Approximate values: calculated results with some random noise added.

At the approximate r2SCAN (Ansatz, unrelaxed, k points: 4) level, the shift of the electron barrier for arsenic incorporated in the film on the silicon site surrounded by 6 titanium and 3 silicon atoms (site 9) in sample 1 of silicon contacted with amorphous Ti0.50Si0.50 is 0.0 eV.
Method: approximate r2SCAN (VASP, relaxed, spin orbit: False); property: shift of the electron barrier; structure: a substitutional indium impurity at the a-Ti0.50(Si,Ge)0.50-on-Si0.5Ge0.5 contact (sample 9, atomic plane 3, Si site 1, first shell of 2 Ge and 2 Si); value: about 0.62 eV.
Question: For Se for Ge in the film (site 2, with 2 Ni and 3 Ge as neighbours) at a contact of amorphous Ni0.50Ge0.50 on Ge, sample 3, what is the shift of the electron barrier in approximate r2SCAN (Ansatz, on VASP's structure, k points: 4)? Answer: 0.03 eV.
The shift of the electron barrier obtained with approximate r2SCAN (VASP, relaxed) for the Al-for-Si substitution at plane 2, site 1 (4-fold coordinated by Si) in a-Ti0.33Si0.67-on-Si contact sample 2 is about 0.2 eV.
For the shift of the electron barrier for phosphorus incorporated in the film on the silicon site surrounded by 2 titanium and 4 silicon atoms (site 2) in sample 8 of silicon contacted with amorphous Ti0.50Si0.50, the approximate HSE06 (VASP, unrelaxed, k points: 2) value is about -0.1 eV.
Entry for carbon incorporated in the film on the silicon site surrounded by 6 titanium and 2 silicon atoms (site 1) in sample 11 of silicon contacted with amorphous Ti0.50Si0.50: approximate r2SCAN (VASP, relaxed) shift of the electron barrier = about -0.08 eV.
Estimated shift of the electron barrier for a substitutional indium dopant at the a-Ti0.50(Si,Ge)0.50-on-Si0.5Ge0.5 contact (wide sample 7, atomic layer 4, Si site 1, neighbouring atoms: 2 Ge and 2 Si) (approximate r2SCAN (VASP, relaxed, force limit: 0.01, spin orbit: False)): about 0.4 eV.
The approximate r2SCAN (Ansatz, unrelaxed) prediction for the shift of the electron barrier of a substitutional phosphorus impurity at the a-Ti0.50(Si,Ge)0.50-on-Si0.5Ge0.5 contact (sample 2, atomic plane 4, Si site 1, first shell of 1 Ge and 3 Si) is -0.4 eV.
Approximate r2SCAN (VASP, relaxed) puts the shift of the electron barrier for P for Si in the film (site 1, with 3 Ti and 2 Si as neighbours) at a contact of amorphous Ti0.50Si0.50 on Si, sample 7 at about -0.1 eV.
Checked the approximate HSE06 (Ansatz, unrelaxed) shift of the electron barrier for a-Ti0.50(Si,Ge)0.50/Si0.5Ge0.5 interface model 4 with Ga_Ge in plane 4 (site 3, first shell of 1 Ge and 3 Si) and got about 0.6 eV.
The approximate r2SCAN (VASP, relaxed) number for the shift of the electron barrier of the Si/amorphous Ti0.50Si0.50 interface (sample 23) with Sb in place of Si at site 2 of layer 1 (neighboring atoms: 3 Ti and 3 Si) is about -0.1 eV.
In the approximate r2SCAN (VASP, relaxed) description of As for Si in the film (site 23, with 7 Ti and 2 Si as neighbours) at a contact of amorphous Ti0.50Si0.50 on Si, wide sample 7, the shift of the electron barrier is -0.04 eV.
For the B-for-Si substitution at plane 4, site 1 (4-fold coordinated by Si) in a-Ti0.50Si0.50-on-Si contact sample 26, the shift of the electron barrier at the approximate r2SCAN (VASP, relaxed) level of theory is about 0.52 eV.
When Sn for Si in plane 2 (site 1, with 4 Si as neighbours) at a contact of amorphous Ti0.50Si0.50 on Si, sample 1 is treated with approximate HSE06 + spin-orbit coupling, the shift of the electron barrier is about 0.1 eV.
